Machine-learning estimates, not calculations

Q: What does ML-r2SCAN+rVV10 give for Fm-3m Au(100) on Pm-3m SrTl(110)?
A: The work of separation is 2.3 J/m².

Task: estimate the ML-r2SCAN+rVV10 result for a film of hexagonal Re (0001) on CsCl-type NdZn (111).
Answer: work of separation 3.38 J/m²

Task: estimate the ML-r2SCAN+rVV10 result for a film of AuCu3-type TmIn3 (100) on orthorhombic Hf3AlN (010).
Answer: work of separation 3.15 J/m²

Q: What does ML-r2SCAN+rVV10 give for a film of body-centered tetragonal In (101) on P-AuBr (001) (remark: this method failed a lab check: work of separation)?
A: The work of separation is 0.3 J/m².

Task: estimate the ML-r2SCAN+rVV10 result for a film of L21 Co2FeAl (110) on cubic Ge (110) (remark: this method failed a lab check: work of separation).
Answer: work of separation 2.99 J/m²

Task: estimate the ML-r2SCAN+rVV10 result for Sr(001) on N-ended TaN(11−21) (ε-TaN structure) (remark: this method has passed no lab check, and failed one on pairs that react).
Answer: work of separation 2.21 J/m²

Q: What does ML-r2SCAN+rVV10 give for Immm V3B4(001) on R-3m Sb2Te2Se(0001) (remark: this method failed a lab check: work of separation)?
A: The work of separation is 1.86 J/m².

Task: estimate the ML-r2SCAN+rVV10 result for a film of V (110) on GeO2 (0001) (quartz type) (remark: this method failed a lab check: a work of adhesion's change between two substrates).
Answer: work of separation 2.9 J/m²

Task: estimate the ML-r2SCAN+rVV10 result for a film of cubic Ta3Al2C (100) on monoclinic LaVO4 (001) (remark: this method failed a lab check: work of separation).
Answer: work of separation 2.17 J/m²

Q: What does ML-r2SCAN+rVV10 give for a film of monoclinic Ga2O3 (100) on tetragonal BiOF (001)?
A: The work of separation is 0.53 J/m².

Q: What does ML-r2SCAN+rVV10 give for a film of trigonal Ag2F (10-10) on L10 NbIr (101)?
A: The work of separation is 2.47 J/m².

Q: What does ML-r2SCAN+rVV10 give for a film of MAX-phase Ti2GaN (0001) on cubic LaB6 (111)?
A: The work of separation is 4.14 J/m².

Q: What does ML-r2SCAN+rVV10 give for a film of tetragonal TaAs (001) on tetragonal Co2B (110)?
A: The work of separation is 4.73 J/m².

Task: estimate the ML-r2SCAN+rVV10 result for a film of trigonal CaMg2As2 (10-11) on orthorhombic AlInN2 (110) [wurtzite (10-10)].
Answer: work of separation 1.39 J/m²

Task: estimate the ML-r2SCAN+rVV10 result for a film of bcc V (100) on monoclinic TaS3 (10-1).
Answer: work of separation 3.43 J/m²

Task: estimate the ML-r2SCAN+rVV10 result for a film of hexagonal Ru (10-11) on hexagonal Pd2Si (11-21).
Answer: work of separation 4.25 J/m²